Machine-learning estimates, not calculations

ZrGeO4(001) on top of SiO2(001) [P41212]; ML-estimated r2SCAN+rVV10; work of separation (WoS) 2.9 J/m²
NiSi(001) on top of V3Sb(110); ML-estimated r2SCAN+rVV10; work of separation (WoS) 4.7 J/m²
Ba(110) on Al2O3(01−12) (corundum structure); ML-estimated r2SCAN+rVV10 (remark: this method failed a lab check: a work of adhesion's change between two substrates); interfacial cleavage energy 0.9 J/m²
RuB2(100) on top of GaF3(01-12); ML-estimated r2SCAN+rVV10 (remark: this method failed a lab check: work of separation); work of separation (WoS) 1 J/m²
Ta2Se(001) on top of Al(111); ML-estimated r2SCAN+rVV10; work of separation (WoS) 0.6 J/m²
Mo3Ga(100) on top of TaO2(110); ML-estimated r2SCAN+rVV10; work of separation (WoS) 2.5 J/m²
Pnma SrNbO3(010) on Fd-3m Ge(100); ML-estimated r2SCAN+rVV10 (remark: this method failed a lab check: work of separation); work of separation (WoS) 1.8 J/m²
Mo3B2(110) on top of Ar(111); ML-estimated r2SCAN+rVV10 (remark: this method failed a lab check: work of separation); work of separation (WoS) 0.3 J/m²
Bi(0001) on top of Ge(111); ML-estimated r2SCAN+rVV10 (remark: this method failed a lab check: work of separation); work of separation (WoS) 0.9 J/m²
Y(0001) in contact with SrHfO3(001); ML-estimated r2SCAN+rVV10 (remark: this method failed a lab check: a work of adhesion's change between two substrates); interfacial cleavage energy 1.8 J/m²
SiC(100) [F-43m] on top of Rb2Te(111); ML-estimated r2SCAN+rVV10; work of separation (WoS) 0.3 J/m²
I41md NbAs(001) on R-3m PtCoO2(11-20); ML-estimated r2SCAN+rVV10; work of separation (WoS) 4.6 J/m²